# A fitted model's guesses for known or invented materials (not calculations)

[ML-r²SCAN] LaGd2Al4Ge2Au4 (space group Cm, no. 8): elastic constant (C33) = 162 GPa
[ML-r²SCAN] NiAuAl2 (space group P4/mmm, no. 123): elastic constant (C33) = 185 GPa
[ML-r²SCAN] Tb4Ni13C4 (space group Amm2, no. 38): elastic constant (C33) = 268 GPa
[ML-r²SCAN] Ca2Co4SnGa3 (space group P-4m2, no. 115): elastic constant (C33) = 122 GPa
[ML-r²SCAN+rVV10] beta-KBiP2Se6: elastic constant (C33) = 30 GPa
[ML-r²SCAN+U] Bi2V3(NbO4)6 (space group P1, no. 1): elastic constant (C33) = 166 GPa
[ML-r²SCAN+U] Na2MnGeF6 (space group R3, no. 146): elastic constant (C33) = 58 GPa
[ML-r²SCAN] CaCu2GeS4 (space group Cm): elastic constant (C33) = 79 GPa